Machine-learning estimates for real and hypothetical materials:

| crystal | space group | system | theory | site-exchange energy for two neighboring atoms [eV] |
|---|---|---|---|---|
| monoclinic Y$_3$Ti$_4$Zn$_3$In$_2$ | Pm | pair of In_Zn and Zn_In antisite defects, charge: 0 | ML-r²SCAN | 0.09 |
| Tm$_{3}$GaO$_{6}$ | Cmc2$_{1}$, #36 | Tm and Ga on each other's sites, charge: 0 | ML-r²SCAN | 2.38 |
| orthorhombic InMnSn | Pnma | pair of Mn_In and In_Mn antisite defects, charge: 0 | ML-r²SCAN | 0.83 |
| BaGaBi2 | C2/c | Bi and Ga on each other's sites, charge: 0 | ML-r²SCAN | 0.93 |
| TiPO3 | R-3 | Ti and P on each other's sites, charge: 0 | ML-r2SCAN+U | 2.79 |
| orthorhombic SnZr$_6$Co$_2$ | Immm | pair of Sn_Zr and Zr_Sn antisite defects, charge: 0 | ML-r²SCAN | 1.50 |
| BaSnO3 | R-3 | Sn and Ba on each other's sites, charge: 0 | ML-r2SCAN+rVV10 | 3.73 |
| monoclinic NpB$_2$O$_6$ | C2 | pair of Np_O and O_Np antisite defects, charge: 0 | ML-r2SCAN+rVV10 | 9.09 |
| tetragonal CuBe$_2$GaTe$_4$ | I-42m | pair of Be_Cu and Cu_Be antisite defects, charge: 0 | ML-r2SCAN+rVV10 | 0.13 |
| orthorhombic ordered AlAs$_{0.25}$P$_{0.75}$ | Amm2 | pair of As_Al and Al_As antisite defects, charge: 0 | ML-r2SCAN+rVV10 | 3.20 |
| monoclinic Cu$_2$InSi | P2$_1$/m | pair of Cu_In and In_Cu antisite defects, charge: 0 | ML-r²SCAN | 0.95 |
| orthorhombic Ta$_2$B | Fddd | pair of B_Ta and Ta_B antisite defects, charge: 0 | ML-r²SCAN | 8.59 |
| orthorhombic TmNbVFeO$_8$ | Pmm2 | Tm–V exchange defect, charge: 0 | ML-r²SCAN | 2.69 |
| LuNbO4 | I41/a | Lu and Nb on each other's sites, charge: 0 | ML-r²SCAN | 1.98 |
| NiScCu2 | P4/mmm | Ni and Sc on each other's sites, charge: 0 | ML-r²SCAN | 1.56 |
| monoclinic SnMo$_2$O$_8$ | C2/m | pair of O_Mo and Mo_O antisite defects, charge: 0 | ML-r²SCAN | 8.25 |
| tetragonal Fe$_5$SiB$_2$ | I4/mcm | pair of B_Si and Si_B antisite defects, charge: 0 | ML-r²SCAN | 1.42 |
| AcMnN2 | Pmmn | Mn and Ac on each other's sites, charge: 0 | ML-r²SCAN | 4.72 |
| AgLa3As2Se2 | P-4m2 | Ag and La on each other's sites, charge: 0 | ML-r²SCAN | 2.44 |
| tetragonal Hf$_3$Zr$_5$Sc$_3$Si$_6$ | I4/mcm | pair of Zr_Si and Si_Zr antisite defects, charge: 0 | ML-r²SCAN | 2.71 |
| triclinic ordered YbAlGaSb$_{1.5}$As$_{1.5}$ | P-1 | pair of Al_Ga and Ga_Al antisite defects, charge: 0 | ML-r2SCAN+rVV10 | 0.03 |
| monoclinic Ta$_3$CS$_3$ | P2$_1$/m | pair of Ta_S and S_Ta antisite defects, charge: 0 | ML-r²SCAN | 7.25 |
| orthorhombic CoInO(PO$_4$) | Pnma | pair of Co_In and In_Co antisite defects, charge: 0 | ML-r²SCAN | 1.21 |
| BaTi2O5 | Cmcm | Ba and Ti on each other's sites, charge: 0 | ML-r²SCAN | 4.69 |
| rhombohedral Ni$_2$AuSi$_4$ | R-3m | pair of Au_Ni and Ni_Au antisite defects, charge: 0 | ML-r²SCAN | 1.17 |
| hexagonal Mn$_2$CP | P6$_3$/mmc | pair of P_Mn and Mn_P antisite defects, charge: 0 | ML-r²SCAN | 4.63 |
| orthorhombic YGe$_2$ | Cmcm | pair of Y_Ge and Ge_Y antisite defects, charge: 0 | ML-r²SCAN | 3.08 |
| fresnoite-type Ba$_2$VSi$_2$O$_8$ | - | Si–V exchange defect, charge: 0 | ML-r2SCAN+U | 2.14 |
| tetragonal ordered La$_3$Sn$_{0.5}$Ge$_{0.5}$ | P4/mmm | pair of Ge_La and La_Ge antisite defects, charge: 0 | ML-r²SCAN | 2.00 |
| ZnCuSn2O6 | P1 | Cu and Zn on each other's sites, charge: 0 | ML-r2SCAN+U | 0.15 |
| La2Au3Ga4Bi | P-4m2 | Ga and Bi on each other's sites, charge: 0 | ML-r²SCAN | -0.05 |
| orthorhombic CuAuCrO$_5$ | Cmmm | pair of Cr_Au and Au_Cr antisite defects, charge: 0 | ML-r2SCAN+U | 1.51 |